Estimated by a model fitted to DFT

## tetragonal Ti$_{5}$Se$_{4}$(110) grown on hexagonal HfB$_{2}$(0001)
ML-r2SCAN+rVV10 results
separation work: 2.5 J/m2

## trigonal Sb$_{2}$Te(0001) grown on cubic ScSe(100)
ML-r2SCAN+rVV10 results
separation work: 0.69 J/m2

## rhombohedral NiS(10$\bar{1}$1) grown on cubic YSe(100)
ML-r2SCAN+rVV10 results
separation work: 1.93 J/m2

## tetragonal Si$_{3}$Ge(210) [diamond structure (310)] grown on rhombohedral CsICl$_{2}$(12$\bar{3}$2)
ML-r2SCAN+rVV10 results
separation work: 0.78 J/m2

## hexagonal Zr(10$\bar{1}$0) grown on CsCl-type HoRh(110)
ML-r2SCAN+rVV10 results
separation work: 3.12 J/m2

## Ce(111) deposited on AlN(11$\bar{2}$0)
ML-r2SCAN+rVV10 results
remark: this method failed its lab check
ideal work of separation (W$_{sep}$): 2.28 J/m2

## P21/m NbSe3(001) on Pm-3n Mo3Si(110)
ML-r2SCAN+rVV10 results
separation work: 2.8 J/m2

## Ima2 Ba2In2O5(100) on F-43m SiC(100)
ML-r2SCAN+rVV10 results
separation work: 3.96 J/m2

## P-62m CaAgAs(10-10) on P4/nmm Ba2OTe(001)
ML-r2SCAN+rVV10 results
separation work: 0.69 J/m2

## Im-3m V(110) on Cmcm BaZnOS(110)
ML-r2SCAN+rVV10 results
remark: this method failed a lab check: work of separation
separation work: 2.93 J/m2

## monoclinic CuAl(10$\bar{1}$) grown on tetragonal CuAu(110)
ML-r2SCAN+rVV10 results
separation work: 2.93 J/m2

## Fm-3m Au(100) on I41/amd Mo2N(001)
ML-r2SCAN+rVV10 results
separation work: 2.96 J/m2

## face-centered cubic Au(111) grown on orthorhombic V$_{6}$Si$_{5}$(110)
ML-r2SCAN+rVV10 results
separation work: 2.77 J/m2

## orthorhombic Nb$_{3}$B$_{4}$(001) grown on TiO$_{2}$(100) [P4$_{2}$/mnm]
ML-r2SCAN+rVV10 results
remark: this method failed a lab check: work of separation
separation work: 2.25 J/m2

## cubic LaPd$_{3}$(110) grown on β-Co(111)
ML-r2SCAN+rVV10 results
separation work: 3.01 J/m2

## hexagonal AuSn(0001) grown on rhombohedral KErTe$_{2}$(0001)
ML-r2SCAN+rVV10 results
remark: this method failed a lab check: work of separation
separation work: 0.66 J/m2

## tetragonal NbPd$_{3}$(101) grown on cubic Mo$_{3}$Ge(100)
ML-r2SCAN+rVV10 results
separation work: 4.6 J/m2

## body-centered cubic Mo(110) grown on hexagonal MgTe(10$\bar{1}$0)
ML-r2SCAN+rVV10 results
remark: this method failed a lab check: work of separation
separation work: 1.51 J/m2

## Pnma LaInO3(100) on Pn-3m Ag2O(110)
ML-r2SCAN+rVV10 results
separation work: 1.26 J/m2

## cubic Sc$_{3}$InN(100) grown on tetragonal ZrSiS(001)
ML-r2SCAN+rVV10 results
separation work: 1.61 J/m2

## Fm-3m LaH2(111) on P63/mmc Co(0001)
ML-r2SCAN+rVV10 results
separation work: 2.45 J/m2

## cubic TaC(100) grown on hexagonal Pm(0001)
ML-r2SCAN+rVV10 results
separation work: 2.53 J/m2

## P-421c Pd4S(001) on Pm-3m YZn(100)
ML-r2SCAN+rVV10 results
separation work: 4.85 J/m2

## cubic GaAs(100) grown on tetragonal SrMoO$_{4}$(001)
ML-r2SCAN+rVV10 results
separation work: 0.82 J/m2

## tetragonal TiAl(101) grown on hexagonal MoSe$_{2}$(0001)
ML-r2SCAN+rVV10 results
remark: this method failed a lab check: work of separation
separation work: 0.98 J/m2

## P63/mmc La(0001) on P63/mmc Er(10-11)
ML-r2SCAN+rVV10 results
separation work: 2 J/m2

## oP$_{10}$-CrB$_{4}$(101) grown on cubic TmAu(100)
ML-r2SCAN+rVV10 results
separation work: 3.36 J/m2

## P63/mcm Sc5Ge3(0001) on P-3m1 BaMg2As2(0001)
ML-r2SCAN+rVV10 results
remark: this method failed a lab check: work of separation
separation work: 2.17 J/m2

## cubic Cu$_{3}$TaS$_{4}$(100) grown on NaCl-type TbN(100)
ML-r2SCAN+rVV10 results
separation work: 1.1 J/m2

## NiAl(110) on KTaO3(110) (cubic perovskite structure)
ML-r2SCAN+rVV10 results
remark: this method failed a lab check: a work of adhesion's change between two substrates
ideal work of separation (W$_{sep}$): 0.91 J/m2

## orthorhombic NbB(010) grown on cubic HfB$_{12}$(100)
ML-r2SCAN+rVV10 results
separation work: 4.96 J/m2

## trigonal MgBr$_{2}$(0001) grown on orthorhombic SrV$_{2}$O$_{6}$(001)
ML-r2SCAN+rVV10 results
separation work: 0.19 J/m2